ML estimates for real and hypothetical materials (not calculations):

| formula | symmetry | system | functional | result |
|---|---|---|---|---|
| In2AlI5 | C2/m | (20-1) surface | ML-DFT-r2SCAN | ionization energy 5.88 eV |
| ScIn2 | P63/mmc | - | ML-DFT-r2SCAN | phonon-limited resistivity at 300 K 32.2 μΩ cm |